Surrogate-model predictions

La(111) on IrO2(110) (rutile structure) was studied in surrogate r²SCAN+rVV10 (remark: this method has passed no lab check, and failed one on pairs that react), where its separation work equals 5.1 J/m2.
Within surrogate r²SCAN+rVV10, the Fm-3m Co2MnAl(100)/Fd-3m LaRu2(111) interface is found to have an ideal work of separation (W_sep) of 3.2 J/m2.